formula  space group  case  functional  energy to exchange two nearby atoms [eV]
Ir3Ti12Si  Cmmm  pair of Si_Ti and Ti_Si antisite defects, charge: 0  ML-DFT (r2SCAN)  0.34
Pt3IrBa8  R-3m  pair of Pt_Ir and Ir_Pt antisite defects, charge: 0  ML-DFT (r2SCAN)  -0.04
Sc5Au4Tl  P4/mmm  Sc and Au on each other's sites, charge: 0  ML-DFT (r2SCAN)  1.59
GeGa  Fm-3m  pair of Ga_Ge and Ge_Ga antisite defects, charge: 0  ML-DFT (r2SCAN)  0.22
WTi2O10P2  P2_1/c  pair of W_Ti and Ti_W antisite defects, charge: 0  ML-r²SCAN+U  0.48
ZrAl3  I4/mmm  Al and Zr on each other's sites, charge: 0  ML-DFT (r2SCAN)  2.65
CaBi3  C2/m  Ca and Bi on each other's sites, charge: 0  ML-r²SCAN+rVV10  1.08
BiFeO3  C2/m  pair of Fe_Bi and Bi_Fe antisite defects, charge: 0  ML-DFT (r2SCAN)  2.34
SeMo2O8  C2/m  Mo and Se on each other's sites, charge: 0  ML-r²SCAN+rVV10  1.27
Sn2AuS  R-3m  pair of Au_S and S_Au antisite defects, charge: 0  ML-DFT (r2SCAN)  0.45
AuSc3N  Cmcm  pair of Au_Sc and Sc_Au antisite defects, charge: 0  ML-DFT (r2SCAN)  3.11
Co2Y  Fd-3m  pair of Co_Y and Y_Co antisite defects, charge: 0  ML-DFT (r2SCAN)  2.08
P2N7H12Br  P-1  pair of H_Br and Br_H antisite defects, charge: 0  ML-DFT (r2SCAN)  2.92
Nd4O5Se  P-3m1  pair of Se_Nd and Nd_Se antisite defects, charge: 0  ML-DFT (r2SCAN)  8.53
EuBO3 (europium orthoborate)  P2_1/c  pair of B_Eu and Eu_B antisite defects, charge: 0  ML-DFT (r2SCAN)  4.52
W4Ni2C  Fd-3m  C and Ni on each other's sites, charge: 0  ML-DFT (r2SCAN)  4.51
Pd3Y4Ge  Pmm2  pair of Pd_Y and Y_Pd antisite defects, charge: 0  ML-DFT (r2SCAN)  2.93
B6Se  R-3m  B and Se on each other's sites, charge: 0  ML-DFT (r2SCAN)  3.18
NiCu6O8  Fm-3m  pair of Cu_Ni and Ni_Cu antisite defects, charge: 0  ML-DFT (r2SCAN)  0.94
Cs3AsTe4  I-42m  pair of As_Cs and Cs_As antisite defects, charge: 0  ML-DFT (r2SCAN)  2.01
Cr4SrCuSe8  F-43m  pair of Cu_Sr and Sr_Cu antisite defects, charge: 0  ML-DFT (r2SCAN)  1.12
IrTi3  Pm-3n  pair of Ir_Ti and Ti_Ir antisite defects, charge: 0  ML-DFT (r2SCAN)  1.23
WNbBa2Ge6  Fm-3m  pair of Nb_W and W_Nb antisite defects, charge: 0  ML-r²SCAN+U  -0.03
NbBiBa2O6  P2_1/c  pair of Nb_Bi and Bi_Nb antisite defects, charge: 0  ML-DFT (r2SCAN)  1.07